ML-r²SCAN predicts that Bi15AlZr8O40 [P1] has a rigidity modulus of 45.7 GPa. ML-r²SCAN+rVV10 gives amorphous Ge58Sn27C15 oxide (remark: a learned potential made the glass) a tensile modulus of 58 GPa. ML-r²SCAN predicts that the (0001) surface of AlSiCN [P3m1] has an ionisation energy of 5.11 eV. ML-HSE predicts that rhombohedral MgGe$_4$Tl$_2$ [R$\bar{3}$m, rhombohedral] has an estimated band gap of 0.00 eV. ML-r²SCAN predicts that the Si(111)/PdGa$_5$ interface, with H segregated at the interface has an interfacial energy of 0.47 J/m^2. ML-HSE gives Nb2Te4O13 [P-1] an estimated band gap of 3.93 eV. ML-r²SCAN predicts that (Nb,Be)O$_x$-inserted amorphous SiO$_2$/HfO$_2$ (inserted cations: 50% Nb, 50% Be) (remark: a learned potential made the glass; this method failed a lab check; the HfO2 is largely crystalline) has a V$_t$ shift of -0.029 V. ML-rev-vdW-DF2 gives trigonal Na$_2$O [P$\bar{3}$m1, trigonal] an enthalpy of formation of -1.24 eV atom⁻¹. ML-HSE gives cubic Ni$_5$Cu$_2$Ga$_3$Cr$_3$ [P2$_1$3, cubic] an estimated band gap of 0.00 eV. ML-HSE predicts that the (21$\bar{3}$1) facet of trigonal NbTiYO$_6$ [P$\bar{3}$1c, trigonal] (from the bulk band edges) has an ionisation energy of 8.25 eV. an ML model of a dielectric-dependent hybrid + SOC gives a β-Ga$_{1.5}$Al$_{0.5}$O$_3$/β-Al$_{1.25}$In$_{0.5}$Ga$_{0.25}$O$_3$ heterostructure, strained to β-Ga$_2$O$_3$ (001) (remark: this method failed a lab check) a conduction band step from β-Al$_{0.5}$Ga$_{1.5}$O$_3$ to β-Al$_{1.25}$In$_{0.5}$Ga$_{0.25}$O$_3$ of 0.07 eV. ML-r²SCAN with HSE06 band edges predicts that the SiGe(110)/LaZn interface (remark: this method failed a lab check) has an electron barrier height of 0.65 eV. ML-r²SCAN+rVV10 predicts that Mg(0001) on AlF3(10−10) (rhombohedral trifluoride structure) (remark: this method failed a lab check) has an interfacial work of separation of 0.42 J/m^2. ML-r²SCAN+rVV10 predicts that Pm-3m Ba3SnO(100) on Fm-3m SrS(100) (remark: this method failed a lab check) has an interfacial work of separation of 0.64 J/m^2. ML-r²SCAN+rVV10 with HSE06 band edges predicts that Fm-3m Cs2SnCl6(110) on I4/mmm Ba2HfS4(001) has a valence band step from Ba$_2$HfS$_4$ to Cs$_2$SnCl$_6$ of -3.01 eV. ML-HSE06 + SOC gives a Cd$_{0.3125}$Zn$_{0.6875}$Se/Zn$_{0.5625}$Mg$_{0.4375}$S$_{0.0625}$Se$_{0.6875}$Te$_{0.25}$ heterostructure, strained to MgS$_{0.4375}$Se$_{0.5625}$ (001) (remark: this method failed a lab check) a conduction band step from Zn$_{0.6875}$Cd$_{0.3125}$Se to Zn$_{0.5625}$Mg$_{0.4375}$S$_{0.0625}$Se$_{0.6875}$Te$_{0.25}$ of 0.52 eV. ML-r²SCAN gives amorphous Si10Ti5Se85 (remark: a learned potential made the glass) a static dielectric constant ε$_0$ of 8.0. ML-r²SCAN gives cubic Cr$_4$GaMgS$_8$ [F$\bar{4}$3m, cubic] a B$_0$ of 86 GPa. ML-r²SCAN+rVV10 predicts that monolayer ZrNCl on In(001) has an energy per unit area to separate the interface into unrelaxed slabs of 0.29 J/m^2. ML-r²SCAN+U gives tetragonal V$_2$CsO$_4$F [I4$_1$/amd, tetragonal] a B$_0$ of 58 GPa. ML-HSE predicts that a carbon dopant on an arsenic site (C$_{As}$) in orthorhombic Sr$_3$As$_4$ [Fdd2, orthorhombic] (remark: further charges may be stable) has a (0/-1) acceptor level above the valence band of 1.00 eV. ML-r²SCAN+U and HSE06 predicts that CsSnF4 [P4/n] has an optical dielectric constant of 2.40. ML-r²SCAN gives amorphous Se62Zn38 oxide (remark: a learned potential made the glass) a static dielectric constant ε$_0$ of 9.5. ML-r²SCAN gives hexagonal Rh$_7$Ge$_4$ [P$\bar{6}$m2, hexagonal] a B$_0$ of 210 GPa. ML-r²SCAN+rVV10 with HSE06 band edges gives a rhombohedral Pt$_3$Te$_4$(0001) contact on rhombohedral Bi$_2$Se$_3$(0001) (remark: this method failed a lab check) an electron barrier height of -0.71 eV. ML-r²SCAN gives tetragonal Ni$_3$Ir$_4$Ti [P4/mmm, tetragonal] an estimated band gap of 0.00 eV. ML-r²SCAN gives orthorhombic Pt$_5$Co$_2$Ca [Immm, orthorhombic] a B$_0$ of 168 GPa. ML-r²SCAN+rVV10 gives the (130) facet of orthorhombic ZnBaAs$_2$ [Cmcm, orthorhombic] a work function φ of 3.40 eV. ML-r²SCAN predicts that triclinic PbNa$_3$GaO$_4$ [P$\bar{1}$, triclinic] has an optical dielectric constant of 3.46. ML-r²SCAN+rVV10 gives amorphous Si41B21P20Li18 oxide (remark: a learned potential made the glass) a dens. of 2.25 g/cc. ML-r²SCAN+rVV10 gives silicon aluminum magnesium germanium oxide glass (Si$_{0.77}$Al$_{0.08}$Mg$_{0.09}$Ge$_{0.06}$O$_{1.87}$) (remark: a learned potential made the glass) a formation energy per atom (E$_{form}$) of -2.89 eV atom⁻¹. ML-r²SCAN+rVV10 gives a tetragonal InGaAs$_2$(001) [zincblende (100)]/hexagonal PtSb(10$\bar{1}$0) junction, fit 2 (remark: this method failed a lab check) an interfacial work of separation of 0.97 J/m^2.